Estimates for ideal, clean interfaces

P42/mnm TiO2(100) on Pnma LaYO3(100) | ML-predicted r²SCAN+rVV10 | ideal work of separation: 1.34 J/m2
I4/mmm In(110) on I-42d AgGaTe2(101) | ML-predicted r²SCAN+rVV10 (remark: this method failed a lab check: work of separation) | ideal work of separation: 0.72 J/m2
F-43m TiNiSn (110) grown on P42/nmc ZrO2 (100) | ML-predicted r²SCAN+rVV10 | ideal work of separation: 1.74 J/m2
P63/mmc NiAs (10-11) grown on Fm-3m Rh (111) | ML-predicted r²SCAN+rVV10 | ideal work of separation: 3.52 J/m2
Fm-3m Pd (100) grown on R-3m CuRhO2 (10-14) | ML-predicted r²SCAN+rVV10 (remark: this method failed a lab check: work of separation) | ideal work of separation: 2.18 J/m2
P6/mmm ScB2 (10-11) grown on P42/mnm MgTa2O6 (100) | ML-predicted r²SCAN+rVV10 (remark: this method failed a lab check: work of separation) | ideal work of separation: 1.75 J/m2
P63/mmc YSF(10-10) on Fd-3m CoAl2O4(100) | ML-predicted r²SCAN+rVV10 | ideal work of separation: 1.45 J/m2
R-3m Tl2O (0001) grown on P-3m1 SrZn2P2 (0001) | ML-predicted r²SCAN+rVV10 | ideal work of separation: 0.51 J/m2
I4/mcm Mo5Ge3 (101) grown on Fm-3m MnS (100) | ML-predicted r²SCAN+rVV10 (remark: this method failed a lab check: work of separation) | ideal work of separation: 1.65 J/m2
Pm-3m PrCd (100) grown on R-3m PtCoO2 (0001) | ML-predicted r²SCAN+rVV10 | ideal work of separation: 5.23 J/m2
Cmcm TiSi2(010) on R-3m B6P(10-11) | ML-predicted r²SCAN+rVV10 (remark: this method failed a lab check: work of separation) | ideal work of separation: 3.2 J/m2
P63/mmc Hf (10-10) grown on Pnma SrY2O4 (100) | ML-predicted r²SCAN+rVV10 (remark: this method failed a lab check: work of separation) | ideal work of separation: 1.56 J/m2
I4/mcm TiSb2 (101) grown on Fm-3m Cu (100) | ML-predicted r²SCAN+rVV10 | ideal work of separation: 2.23 J/m2
Ti-terminated aluminium diboride-structured TiB2 (0001)–Cu3Au (111) interface | ML-predicted r²SCAN+rVV10 (remark: this method has passed no lab check, and failed one on pairs that react) | ideal work of separation: 4.24 J/m2
I41/amd Sn(100) on P63/mmc Mg(10-10) | ML-predicted r²SCAN+rVV10 | ideal work of separation: 1.29 J/m2
Fd-3m MgCu2(111) on Cmc21 Si2N2O(010) | ML-predicted r²SCAN+rVV10 (remark: this method failed a lab check: work of separation) | ideal work of separation: 2.83 J/m2